Machine-learning estimates, not calculations

Calculations on Mg3NF3(100) (Pm-3m) on a SrO(100) (Fm-3m) substrate with ML-estimated r²SCAN+rVV10 yield a work of separation of 0.7 J/m². With ML-estimated r²SCAN+rVV10, we obtain for Al(100) (Fm-3m) on a Cu2HgSiS4(010) (Pmn21) substrate (remark: this method failed a lab check: work of separation) a work of separation of 0.8 J/m². Calculations on Fm-3m Au(100) on Fm-3m Co2MnSi(111) with ML-estimated r²SCAN+rVV10 yield a work of separation of 3.2 J/m². Calculations on PdCoO2(01-12) (R-3m) on a CaAg(001) (Cmcm) substrate with ML-estimated r²SCAN+rVV10 yield a work of separation of 2.2 J/m². Calculations on Fm-3m LaS(100) on Fm-3m Al(110) with ML-estimated r²SCAN+rVV10 yield a work of separation of 1.3 J/m². With ML-estimated r²SCAN+rVV10, we obtain for AuBr(001) (P42/ncm) on a BaO(100) (Fm-3m) substrate a work of separation of 0.3 J/m². With ML-estimated r²SCAN+rVV10, we obtain for In(101) on B-ended ScB2(11−21) (aluminium diboride structure) (remark: this method has passed no lab check, and failed one on pairs that react) a work of separation of 1.9 J/m². Calculations on Li(110) (Im-3m) on a TaIrTe4(001) (Pmn21) substrate with ML-estimated r²SCAN+rVV10 yield a work of separation of 1.2 J/m². With ML-estimated r²SCAN+rVV10, we obtain for Os(0001) (P63/mmc) on a GaN(111)B (F-43m) substrate (remark: this method failed a lab check: work of separation) a work of separation of 3.3 J/m². With ML-estimated r²SCAN+rVV10, we obtain for Mg3Sb2(0001) (P-3m1) on a ScF3(110) (Pm-3m) substrate a work of separation of 0.7 J/m². With ML-estimated r²SCAN+rVV10, we obtain for TiRe(110) (Pm-3m) on an InP(100) (F-43m) substrate (remark: this method failed a lab check: work of separation) a work of separation of 3.4 J/m². With ML-estimated r²SCAN+rVV10, we obtain for P63/mmc ScTe(10-10) on P6/mmm NbAu2(10-10) a work of separation of 1.4 J/m². Calculations on Mg(0001) (P63/mmc) on a PrMg(110) (Pm-3m) substrate with ML-estimated r²SCAN+rVV10 yield a work of separation of 1.5 J/m². Calculations on Ti2InN(0001) (P63/mmc) on a DyH2(111) (Fm-3m) substrate with ML-estimated r²SCAN+rVV10 yield a work of separation of 2.5 J/m². With ML-estimated r²SCAN+rVV10, we obtain for YAg(110) (Pm-3m) on a CoSn2(101) (I4/mcm) substrate a work of separation of 2.1 J/m². With ML-estimated r²SCAN+rVV10, we obtain for the Ag(111)/MgTiO3(10−14) interface (remark: this method failed a lab check: a work of adhesion's change between two substrates) a work of separation of 0.7 J/m². With ML-estimated r²SCAN+rVV10, we obtain for R-3m Bi(01-12) on Pmn21 Cu3PSe4(010) (remark: this method failed a lab check: work of separation) a work of separation of 0.3 J/m². With ML-estimated r²SCAN+rVV10, we obtain for PbS(100) (Fm-3m) on a CdTe(100) (F-43m) substrate a work of separation of 0.4 J/m². Calculations on Ti5Si3(10-10) (P63/mcm) on a TmTl(100) (Pm-3m) substrate with ML-estimated r²SCAN+rVV10 yield a work of separation of 3.1 J/m². With ML-estimated r²SCAN+rVV10, we obtain for Pnma Ir2Si(100) on P21/m ZrSe3(001) (remark: this method failed a lab check: work of separation) a work of separation of 1.9 J/m². With ML-estimated r²SCAN+rVV10, we obtain for PrBr3(10-10) (P63/m) on a RbPrSe2(10-11) (R-3m) substrate a work of separation of 0.3 J/m². With ML-estimated r²SCAN+rVV10, we obtain for Cmcm NiB(010) on Fdd2 Sr3P4(010) (remark: this method failed a lab check: work of separation) a work of separation of 1.2 J/m². Calculations on R-3m KSmS2(10-14) on I-42d CdSnAs2(110) with ML-estimated r²SCAN+rVV10 yield a work of separation of 0.5 J/m². With ML-estimated r²SCAN+rVV10, we obtain for CaSnO3(01-12) (R-3) on a SiC(111)A (F-43m) substrate a work of separation of 2.9 J/m².